# Output of a DFT surrogate for materials that may not exist (not calculations)

Q: What does ML-DFT-r2SCAN give for intermetallic Ti4Mo (I4/m)?
A: The bulk/shear modulus ratio is 3.01.

Task: estimate the ML-DFT-r2SCAN result for Gd2CuB4 (gadolinium copper boride) (Pmmn).
Answer: bulk/shear modulus ratio 1.35

Q: What does ML-DFT-r2SCAN give for Al5Co3MoSnV2 (P4/mmm)?
A: The bulk/shear modulus ratio is 1.61.

Q: What does ML-DFT-r2SCAN give for Gd3MnCrS7 (gadolinium manganese chromium sulfide) (P63)?
A: The bulk/shear modulus ratio is 1.77.

Q: What does ML-DFT-r2SCAN give for O5S2Sc2V2 (I4/mmm)?
A: The bulk/shear modulus ratio is 2.36.

Task: estimate the ML-DFT-r2SCAN result for Be13Sb (beryllium antimonide) (Fm-3c).
Answer: bulk/shear modulus ratio 1.057

Q: What does ML-DFT-r2SCAN give for intermetallic Ti12Sn3Bi (Pmmm)?
A: The bulk/shear modulus ratio is 2.00.

Task: estimate the ML-DFT-r2SCAN result for intermetallic Ba2CoRhGa6 (R-3m).
Answer: bulk/shear modulus ratio 1.88

Q: What does ML-DFT-r2SCAN give for intermetallic MgIrBi (F-43m)?
A: The bulk/shear modulus ratio is 3.16.

Q: What does ML-r²SCAN+rVV10 give for C18H14As4 (P-1)?
A: The bulk/shear modulus ratio is 2.00.

Q: What does ML-DFT-r2SCAN give for Pd2PtCu4 (R-3m)?
A: The bulk/shear modulus ratio is 3.11.

Q: What does ML-DFT-r2SCAN give for La6P5Te (P-31m)?
A: The bulk/shear modulus ratio is 1.65.

Task: estimate the ML-DFT-r2SCAN result for intermetallic Sr5Pt2Au (I4/mcm).
Answer: bulk/shear modulus ratio 2.53

Q: What does ML-DFT-r2SCAN give for Ag2MoO12PoSc4 (P4/m)?
A: The bulk/shear modulus ratio is 2.72.

Task: estimate the ML-DFT-r2SCAN result for Cd4TeSe3 (Pmm2).
Answer: bulk/shear modulus ratio 3.44

Q: What does ML-r²SCAN+U give for Fe2O24Ti3V6W (P1)?
A: The bulk/shear modulus ratio is 2.42.

Q: What does ML-DFT-r2SCAN give for CS5Y6 (C2/m)?
A: The bulk/shear modulus ratio is 1.54.

Task: estimate the ML-DFT-r2SCAN result for CN4Sr4 (Pnma).
Answer: bulk/shear modulus ratio 2.50

Q: What does ML-r²SCAN+U give for Li7Mn20O40 (lithium manganese oxide) (P1)?
A: The bulk/shear modulus ratio is 1.97.

Q: What does ML-r²SCAN+U give for C4H7N8NaO3 (P-1)?
A: The bulk/shear modulus ratio is 2.39.

Task: estimate the ML-DFT-r2SCAN result for F2O7Si2SrY2 (P-1).
Answer: bulk/shear modulus ratio 1.94

Q: What does ML-DFT-r2SCAN give for Na4P2Se6 (C2/m)?
A: The bulk/shear modulus ratio is 1.75.

Task: estimate the ML-DFT-r2SCAN result for Hf4NO3 (Pm-3m).
Answer: bulk/shear modulus ratio 2.80

Q: What does ML-DFT-r2SCAN give for CoRhRu15Si16Sn4 (Fm-3m)?
A: The bulk/shear modulus ratio is 2.24.

Q: What does ML-r²SCAN+rVV10 give for As2Ga3Li9P4 (P4212)?
A: The bulk/shear modulus ratio is 1.30.

Task: estimate the ML-DFT-r2SCAN result for LaSrRh2Ge2 (P4mm).
Answer: bulk/shear modulus ratio 1.55

Q: What does ML-DFT-r2SCAN give for Sr10Nb6F (strontium niobium fluoride) (I-42m)?
A: The bulk/shear modulus ratio is 1.86.

Task: estimate the ML-DFT-r2SCAN result for Al3TiSn2N2 (aluminum titanium tin nitride) (P3m1).
Answer: bulk/shear modulus ratio 2.16

Task: estimate the ML-DFT-r2SCAN result for intermetallic LaZn3Al (P6/mmm).
Answer: bulk/shear modulus ratio 1.59

Q: What does ML-DFT-r2SCAN give for Sm3Rh5 (Cmcm)?
A: The bulk/shear modulus ratio is 3.80.

Task: estimate the ML-r²SCAN+rVV10 result for CF4O7P2Pu (P-1).
Answer: bulk/shear modulus ratio 1.51

Q: What does ML-DFT-r2SCAN give for CrC (P-6m2)?
A: The bulk/shear modulus ratio is 1.39.